Surrogate-model predictions (not calculations)

[ML-r2SCAN] ThCoB4 (thorium cobalt boride) (space group Pmm2, No. 25), Va(Th)^{0} defect, Th-rich: E_form = 4.0 eV
[ML-r2SCAN] NiGe3S6 (space group R-3, No. 148), Va(Ni)^{0} defect, Ni-rich: E_form = 1.6 eV
[ML-r2SCAN] Fe4PdPt5 (space group P4/mmm), neutral Pd vacancy, Pd-rich: E_form = 1.1 eV
[ML-r2SCAN] Sc4ZrSe3 (space group Cmmm), neutral Se vacancy, Se-rich: E_form = 4.4 eV
[ML-HSE06] Fe2Al4S9 (iron aluminum sulfide) (space group C2/m, No. 12), Va(S)^{0} defect, S-rich: E_form = 1.7 eV
[ML-r2SCAN] Pd7Se2 (palladium selenide) (space group P2_1/c, No. 14), Va(Pd)^{0} defect, Pd-rich: E_form = 0.3 eV
[ML-r2SCAN] LuW15O48 (space group P1), neutral O vacancy, O-rich: E_form = 0.1 eV
[ML-r2SCAN] ScInSn intermetallic (space group P2_1/c, No. 14), Va(Sn)^{0} defect, Sn-rich: E_form = 1.3 eV
[ML-r2SCAN+U] CoFe5P6O24 (space group R3, No. 146), Va(O)^{0} defect, O-rich: E_form = 3.0 eV
[ML-r2SCAN] Pb2TiO6 (space group Pbcn), neutral O vacancy, O-rich: E_form = 1.5 eV
[ML-r2SCAN] Tb3Ir4Si4 (terbium iridium silicide) (space group Immm, No. 71), Va(Tb)^{0} defect, Tb-rich: E_form = 4.4 eV
[ML-r2SCAN+rVV10] Bi2Ge3Se6 (space group P2_1, No. 4), Va(Ge)^{0} defect, Ge-rich: E_form = 0.6 eV